ML estimates for materials that may not exist (not simulated directly).

TaCu (Pmma)
functional: ML-DFT-PBEsol
bulk modulus: 198 GPa

Ba7Ir(GaO3)6 (R-3)
functional: ML-DFT-r2SCAN
bulk modulus: 85 GPa